Learned estimates of DFT results for real and hypothetical materials (not first-principles results)

1. Ti3VN (Pm-3m): ML-r²SCAN intraband plasma frequency 3.1 eV
2. Al<sub>2</sub>RuSn<sub>4</sub> (#5): ML-r²SCAN intraband plasma frequency 2.7 eV
3. Co<sub>2</sub>Ge<sub>4</sub>MnNi (#5): ML-r²SCAN intraband plasma frequency 2.5 eV
4. Ba<sub>2</sub>Co<sub>3</sub>CuS<sub>4</sub> (#115): ML-r²SCAN intraband plasma frequency 1.4 eV